non-crystalline Mg0.44Ta0.36Hf0.14Si0.06O1.74 by ML-r2SCAN+rVV10 (remark: a learned potential made the glass) → formation energy per atom (E_form) -3.14 eV/atom
Li3P(0001)/SrTe(100) interface by ML-r2SCAN+rVV10 (remark: this method failed a lab check) → interfacial work of separation 0.56 J/m^2
amorphous Hf71Mg20Sr9 oxynitride with 21% N by ML-r2SCAN+rVV10 (remark: a learned potential made the glass) → formation energy per atom (E_form) -3.13 eV/atom
Ta5B6(010)/AlN(10-10), lattice match 2 by ML-r2SCAN+rVV10 with HSE06 band edges (remark: this method failed a lab check) → Schottky barrier Φn 2.66 eV
I4MnRb2 (space group #31) by ML-r2SCAN+rVV10 → B0 11.8 GPa
Bi3In6O16Ta (space group #1) by ML-r2SCAN, averaged at 300 K, over all directions → average effective mass of holes 4.8 m_e
CuFeO6Si2 (space group #15), at 300 K by ML-r2SCAN+U → κL (isotopically pure) 4.5 W m⁻¹ K⁻¹
B2Mn4Zr(100) surface (space group #65) by ML-DFT-PBEsol → surface energy per unit area 3.27 J/m^2
junction between In0.6875Al0.1875Ga0.125As and In0.75Al0.0625Ga0.1875As (substrate: GaSb(001)) by ML-HSE06 + SOC (remark: this method failed a lab check) → conduction band offset of In0.75Al0.0625Ga0.1875As with respect to In0.6875Al0.1875Ga0.125As -0.14 eV
Ag3GdRa3S3Sc2Te6 (space group #4) by ML-hybrid DFT (HSE06) → predicted band gap 1.80 eV
junction between In0.0625Al0.1875Ga0.75Sb and Zn0.5Mg0.5Se0.4375Te0.5625 (substrate: Al0.5Ga0.5Sb(001)) by ML-HSE06 + SOC (remark: this method failed a lab check) → conduction band offset of Zn0.5Mg0.5Se0.4375Te0.5625 with respect to In0.0625Al0.1875Ga0.75Sb 0.23 eV
Na/F-terminated diamond(100) Schottky junction by ML-DFT (r2SCAN) → interface energy per unit area -3.80 J/m^2
Tl(0001) coating on KCl(001) by ML-r2SCAN+rVV10 with HSE06 band edges → Schottky barrier Φn 2.54 eV
La(111) coating on CaF2(111) by ML-r2SCAN+rVV10 with HSE06 band edges → Schottky barrier Φn 2.06 eV
non-crystalline Mg0.55Al0.34Si0.11O1.28 by ML-r2SCAN+rVV10 (remark: a learned potential made the glass) → mass density ρm 2.96 g cm⁻³
CoHf6Sn2 (space group #189) by ML-DFT (r2SCAN) → unscreened plasma frequency 3.74 eV
AsNa2S4Sc3 (space group #166) by ML-hybrid DFT (HSE06) → predicted band gap 0.87 eV
Ce3N11Si6 (space group #100), neutral vacancy on the nitrogen sublattice, N-rich by ML-DFT (r2SCAN) → defect formation enthalpy ΔHf 4.17 eV
F6HNiTl2 (space group #139) by ML-r2SCAN+U (remark: without LO-TO splitting) → highest optical phonon frequency at Γ 2209 1/cm
Li2BaSrAsP (space group P3m1) by ML-DFT (r2SCAN) → shear modulus 29.4 GPa
β-In0.5Ga1.5O3/β-Al0.5In0.5GaO3 on β-Ga2O3(001) by an ML model of a dielectric-dependent hybrid + SOC (remark: this method failed a lab check) → valence band offset of β-In0.5Ga1.5O3 with respect to β-Al0.5In0.5GaO3 -0.10 eV
Hf2Ga3/O-terminated diamond(111) Schottky junction by ML-r2SCAN with HSE06 band edges (remark: this method failed a lab check) → Schottky barrier Φn 3.51 eV
non-crystalline Hf0.5Al0.43Zr0.07O1.78 by ML-DFT (r2SCAN) (remark: a learned potential made the glass) → total dielectric constant (electronic + ionic) 15.2
Ag2MnTe5(001) surface (space group #129) by ML-DFT (r2SCAN) → Ead of F using r²SCAN 0.51 eV